tetragonal Be2Ba3S5(101) surface in I-4m2, No. 119 by ML-r2SCAN meta-GGA → E_surf 0.5 J/m²
monoclinic YGeO3(101) surface in C2/m, No. 12 by ML-r2SCAN meta-GGA → E_surf 1.0 J/m²
rhombohedral Sn3Sc4Se(01-18) surface in R-3m, No. 166 by ML-r2SCAN meta-GGA → E_surf 0.6 J/m²
monoclinic Bi4AsP3S12(021) surface in Cm, No. 8 by ML-r2SCAN meta-GGA → E_surf 0.2 J/m²
LiGa3As2S2 in P-4m2, (001) surface by ML-r2SCAN meta-GGA → E_surf 0.6 J/m²
rhombohedral Ge4SbBTe4(11-20) surface in R3m, No. 160 by ML-r2SCAN meta-GGA → E_surf 0.4 J/m²
orthorhombic Ta2InN2(010) surface in Cmc21, No. 36 by ML-r2SCAN meta-GGA → E_surf 0.8 J/m²
Ba3Zr2S7 in I4/mmm, (001) surface by ML-r2SCAN meta-GGA → E_surf 0.4 J/m²